Neural-network predictions for known or invented materials

CdSe0.3125Te0.6875/CdSe0.5Te0.5 on CdTe(001) by ML-HSE06 + spin-orbit coupling (remark: this method failed a lab check) → hole barrier from the first layer into the second 0.08 eV